Values estimated by a neural network for real and hypothetical materials (not simulated directly)

With ML-r2SCAN+rVV10 with HSE06 band edges, we obtain for ScPO$_{4}$(100) (zircon structure) with a Pd(111) overlayer an n-type barrier height of 2.7 eV.